Machine-learning estimates, not calculations

According to ML-r2SCAN+rVV10, a hexagonal Ti(10-11)/tetragonal Nb5Ge3(110) junction has a work of separation of 4.41 J m-2.

At the ML-r2SCAN+rVV10 level, a cubic TmMg(110)/cubic C(110) junction (remark: this method failed a lab check: work of separation) shows a work of separation of 4.07 J m-2.

According to ML-r2SCAN+rVV10, a tetragonal Ta2Ni(211)/3C-Ag(110) junction has a work of separation of 2.93 J m-2.

According to ML-r2SCAN+rVV10, a hexagonal Ti2AlC(0001)/B2 HoHg(110) junction has a work of separation of 3.02 J m-2.

According to ML-r2SCAN+rVV10, a cubic AlAs(110)/hexagonal InN(11-20) junction has a work of separation of 1.61 J m-2.

At the ML-r2SCAN+rVV10 level, the Tl(0001)/TiSi2(010) (C49 type) interface (remark: this method has passed no lab check, and failed one on pairs that react) shows a work of separation of 1.32 J m-2.

According to ML-r2SCAN+rVV10, a cubic NdSe(100)/hexagonal Ti2AlC(0001) junction has a work of separation of 2.17 J m-2.

At the ML-r2SCAN+rVV10 level, a GdFeO3-type SrRuO3(010)/cubic LaSe(100) junction shows a work of separation of 3.33 J m-2.

According to ML-r2SCAN+rVV10, a tetragonal PtS(100)/cubic BaSe(100) junction has a work of separation of 1.16 J m-2.

At the ML-r2SCAN+rVV10 level, Pmmn Cu3Sn(021) on P-3m1 SiTe2(0001) shows a work of separation of 0.91 J m-2.

According to ML-r2SCAN+rVV10, an orthorhombic CrB(010)/antiferroelectric PbZrO3(001) junction (remark: this method failed a lab check: work of separation) has a work of separation of 3.67 J m-2.

At the ML-r2SCAN+rVV10 level, Fm-3m ScAs(100) on I4/mmm TiAl3(001) shows a work of separation of 2.51 J m-2.

At the ML-r2SCAN+rVV10 level, a tetragonal Ta2Si(112)/hexagonal MgTe(10-10) junction (remark: this method failed a lab check: work of separation) shows a work of separation of 1.62 J m-2.

At the ML-r2SCAN+rVV10 level, P63/mmc La(0001) on Fm-3m Ca(110) shows a work of separation of 1.3 J m-2.

According to ML-r2SCAN+rVV10, P-3m1 BaMg2As2(0001) on P-6m2 GaSe(0001) has a work of separation of 0.35 J m-2.

According to ML-r2SCAN+rVV10, the La(001)/rock salt-structured CaO(001) interface (remark: this method failed a lab check: a work of adhesion's change between two substrates) has a work of separation of 0.7 J m-2.

According to ML-r2SCAN+rVV10, Fm-3m Ir(111) on Cmcm YGe(010) has a work of separation of 3.91 J m-2.

According to ML-r2SCAN+rVV10, a face-centered cubic Pd(111)/rhombohedral ZnTiO3(10-14) junction (remark: this method failed a lab check: work of separation) has a work of separation of 1.29 J m-2.

At the ML-r2SCAN+rVV10 level, a MgCu2-type ZrW2(111)/body-centered cubic Nb(111) junction shows a work of separation of 5.55 J m-2.

According to ML-r2SCAN+rVV10, a tetragonal ZrH2(101)/cubic LaSn3(100) junction has a work of separation of 1.51 J m-2.

At the ML-r2SCAN+rVV10 level, the Cr(110)/MnP-structured NiSi(011) interface (remark: this method has passed no lab check, and failed one on pairs that react) shows a work of separation of 3.79 J m-2.

At the ML-r2SCAN+rVV10 level, a cubic V3Sb(110)/tetragonal Nb5Se4(110) junction shows a work of separation of 3 J m-2.

At the ML-r2SCAN+rVV10 level, a cubic SrHg(100)/hexagonal Ti(0001) junction shows a work of separation of 2.47 J m-2.

According to ML-r2SCAN+rVV10, a hexagonal LaGa2(0001)/cubic ScPd3(111) junction has a work of separation of 3.08 J m-2.